Estimates, from a fitted model

Table. ML-estimated band-gap energy [electronvolts].
LiP₅PbW₂O₁₈ is 2.64
YbSnF₇ is 5.16
Cu₂GeSe₁.₁₂S₁.₈₈ [Imm2] is 1.36
InBi₂Se₄Cl is 1.12
In₂Bi₃Se₇I₀.₈Br₀.₂ is 1.23
Co0.8Fe0.2Zn2O3 is 3.01
CsCd₄In₄.₉Al₀.₁Te₁₂ is 1.43
MgB₄S₇ is 3.66